formula & theory & remark & ρ [g/cc] \\
\hline
a-ITZO (Zn:In:Sn = 68:17:15) & ML-r²SCAN+rVV10 & a learned potential made the glass & 6.10 \\
amorphous Si83In17 oxide & ML-r²SCAN+rVV10 & a learned potential made the glass & 2.88 \\
amorphous Si78Hf22 oxynitride with 39% N & ML-r²SCAN+rVV10 & a learned potential made the glass & 4.22 \\
amorphous aluminum germanium zinc oxide (Ge/(Al+Ge+Zn) = 0.28, Zn/(Al+Ge+Zn) = 0.26) & ML-r²SCAN+rVV10 & a learned potential made the glass & 4.11 \\
GaCa metallic glass (atomic ratio Ga:Ca = 75:25) & ML-r²SCAN & a learned potential made the glass & 4.53 \\
amorphous In10Ba90 & ML-r²SCAN+rVV10 & a learned potential made the glass & 4.57 \\
a-Te-Sb-Ge (27 at.% Sb and 24 at.% Ge, balance Te) & ML-r²SCAN+rVV10 & a learned potential made the glass & 5.73 \\
amorphous germanium tin zinc oxide (Sn/(Ge+Sn+Zn) = 0.43, Zn/(Ge+Sn+Zn) = 0.12) & ML-r²SCAN+rVV10 & a learned potential made the glass & 5.42 \\
Co-Fe-Ta-Si metallic glass (31 at.% Fe, 18 at.% Ta and 12 at.% Si, balance Co) & ML-r²SCAN & a learned potential made the glass & 10.19 \\
amorphous titanium bismuth oxide (Bi/(Ti+Bi) = 0.33) & ML-r²SCAN+rVV10 & a learned potential made the glass & 5.88 \\
amorphous silicon tantalum titanium oxide (Si$_{0.8}$Ta$_{0.11}$Ti$_{0.09}$O$_{2.055}$) & ML-r²SCAN+rVV10 & a learned potential made the glass & 2.88 \\
amorphous Si79Al21 oxynitride with 70% N & ML-r²SCAN+rVV10 & a learned potential made the glass & 2.96 \\